In place of calculations or measurements, all entries below give a machine-learned model's estimate of what the named method would yield. Some random noise has been added.

In estimated r2SCAN, the minimum segregation energy (interface minus semiconductor interior, at the most favourable site) associated with an interface between NiGa (CsCl type) and SiGe (110) containing substitutional arsenic (remark: an idealized interface) is -0.67 eV.
Using estimated r2SCAN, we find that the bulk-to-interface segregation energy for magnesium occupying one Si site at the interface of Si (001) with an overlayer of Rh2Ge (Co2Si type) (remark: an idealized interface) is -3.3 eV.
Evaluating the segregation energy per atom (most stable interface position minus a position inside the semiconductor) for the La5Si3/Ge (001) heterointerface hosting the Be_Ge substitutional defect (remark: an idealized interface) with estimated r2SCAN gives about -1.4 eV.
For the segregation energy (minimum dopant energy over interface sites minus its energy within the semiconductor) for substitutional selenium on the Si site in the interfacial region of a-Zr0.9Al0.1O1.95/Si (001) (remark: an idealized interface; a learned potential made the glass), the estimated r2SCAN value is -1.2 eV.
Estimated solute segregation energy (energy with the dopant at its preferred interface site less that with it in the semiconductor) for interstitial platinum in the interfacial region of Hf/Si (110) (remark: an idealized interface) (estimated r2SCAN): -2.97 eV.
Next is the Hf/Si (110) interface with one indium atom in place of a host Si atom (remark: an idealized interface), where estimated r2SCAN puts the interfacial segregation energy at -1.55 eV.
At the estimated r2SCAN level, the segregation energy (negative when the best interface site is more stable than a site inside the semiconductor) for arsenic substituting for Si at the interface between Zr5Ge3 (Mn5Si3 type) and Si (110) (remark: an idealized interface) is -1.4 eV.
For the segregation energy (best interface site versus semiconductor bulk, negative values favour pile-up) of aluminum at an interstitial site at the PtIn2 (relaxed from COD 9009697)/Ge (001) interface (remark: an idealized interface), estimated r2SCAN yields -2.61 eV.
The estimated r2SCAN functional places the interfacial segregation energy (energy at the preferred interface site, taking the semiconductor interior as zero) for one germanium atom in place of a host Si atom at the interface of Si (111) with an overlayer of Ti3Pt5 (remark: an idealized interface) at -0.1 eV.
For reference, the estimated r2SCAN segregation energy (minimum dopant energy over interface sites minus its energy within the semiconductor) for the C_Si substitutional defect sitting between the Pd film and the Si (111) surface (remark: an idealized interface) is -1.0 eV.
The short answer is that the estimated r2SCAN solute segregation energy (energy with the dopant at its preferred interface site less that with it in the semiconductor) for LaGe (relaxed from COD 7222537) on Si (001) with a substitutional sulfur atom at the interface (remark: an idealized interface) is about -2.8 eV.
